Compound & Space group & Method & Result \\
\hline
Sr$_{2}$PdAgLi$_{2}$ & P$\bar{6}$m2, No. 187 & ML-r2SCAN meta-GGA & cohesive energy 2.6 eV/atom \\
Cs$_{2}$Rb$_{2}$Hf$_{2}$Se$_{3}$S$_{3}$ & P2$_{1}$/c, No. 14 & ML-r2SCAN meta-GGA & distance to the next valence band 0.02 eV \\
MgMnF$_{4}$ & Cmmm, No. 65 & ML-r2SCAN+U shifted to the HSE06 gap & refractive index at 589 nm (along c) 1.4 \\
Be$_{4}$AlC$_{2}$N & I4/mmm, No. 139 & ML-r2SCAN+rVV10 shifted to the HSE06 gap & refractive index at 589 nm (across c) 2.6 \\
Pm-3m SrTiO3(110) on C2221 Y3TaO7(100) & - & ML-r2SCAN+rVV10 & shortest distance across 2.1 Å \\
RhAs (rhodium monoarsenide) & Pnma, No. 62 & ML-r2SCAN meta-GGA & vibrational free energy (1000 K) -394 meV/atom \\
Zr$_{2}$GaC & R$\bar{3}$m, No. 166 & ML-r2SCAN meta-GGA & lowest plasma frequency 2.7 eV \\
SnPtF$_{6}$ & P$\bar{3}$1c, No. 163 & ML-r2SCAN shifted to the HSE06 gap & refractive index at long wavelengths 1.7 \\
Sr$_{2}$BN$_{3}$ & P$\bar{1}$, No. 2 & ML-r2SCAN meta-GGA & strongest infrared line's intensity 1525 km/mol \\
Zn$_{9}$In$_{3}$Ga$_{2}$ & Immm, No. 71 & ML-r2SCAN meta-GGA & highest plasma frequency 8.3 eV \\
LaGaZn$_{2}$ & Cmcm, No. 63 & ML-r2SCAN meta-GGA & longitudinal sound speed 4.4 km/s \\
Ba$_{2}$CaTiIn$_{2}$Ag$_{2}$ & R$\bar{3}$, No. 148 & ML-r2SCAN meta-GGA & elastic constant (C44) 16 GPa \\